The (010) surface of ZnAl3As3Se (space group Pmn21) was studied in ML-r2SCAN, where its ionization potential equals 5.44 eV.
Within ML-r2SCAN with HSE06's shift, melt-quenched amorphous Al0.34B0.31Na0.27Ca0.08O1.19 (remark: a learned potential made the glass; this method failed a lab check) is found to have an estimated Tauc gap of 5.84 eV.
non-crystalline Ta<sub>83</sub>H<sub>11</sub>C<sub>6</sub> (density 2.079 g/cm³) was studied in ML-r2SCAN+rVV10 (remark: a learned potential made the glass), where its formation energy equals 0.13 eV/atom.
Be substituting for B in boron arsenide (space group F-43m, no. 216) was studied in ML-r2SCAN with HSE06 band edges (remark: further charges may be stable), where its transition level above valence band (+1/0) equals 0.01 eV.
The (001) surface of TaNb2Bi3 (space group Cmcm) was studied in ML-r2SCAN, where its adsorption energy of S by r2SCAN equals -2.19 eV.
the (101) La5RhIn2 surface (space group I4/mcm, no. 140) was studied in ML-PBEsol, where its work function equals 2.91 eV.
Within ML-HSE06 with spin–orbit coupling, the Si0.15625Ge0.75Sn0.09375/Ge interface (substrate: Ge(110)) (remark: this method failed a lab check) is found to have a hole barrier from the first layer into the second of 0.06 eV.
Within ML-r2SCAN, amorphous Si61P20Sr19 oxide (remark: a learned potential made the glass) is found to have a static dielectric constant of 5.64.
Within ML-RPBE, the (101) Y3Ni2Cu surface (space group P4/mmm, no. 123) is found to have an adsorption energy of S by RPBE of -3.11 eV.
Within ML-r2SCAN, amorphous Co72B19Y9 (remark: a learned potential made the glass) is found to have a formation energy of -0.02 eV/atom.
Within ML-r2SCAN, the (130) AcAl3N4 surface (space group Cm, no. 8) is found to have an ionization potential of 3.35 eV.
The neutral O vacancy in FrRbAt2O6 (space group Pm, no. 6) (in the oxygen-rich limit) was studied in ML-r2SCAN+U, where its formation energy equals 1.25 eV.
a film of I4/mcm CuAl2(110) on C2/c Nb2O5(001), fit 2 was studied in ML-r2SCAN+rVV10 (remark: this method failed a lab check), where its work of separation equals 1.42 J/m².
a film of I4/mmm Ba4Sb2O(001) on P4/nmm BaHI(001) was studied in ML-r2SCAN+rVV10 (remark: this method failed a lab check), where its work of separation equals 0.33 J/m².
F substituting for O in BiY(InO3)2 (space group R-3, no. 148) was studied in ML-HSE06 (remark: further charges may be stable), where its transition level above valence band (0/-1) equals 3.08 eV.
Within ML-r2SCAN+rVV10 with HSE06 band edges, Fd-3m Ge(111) with a C2/c BiVO4(010) overlayer is found to have a valence offset (film less substrate) of -2.79 eV.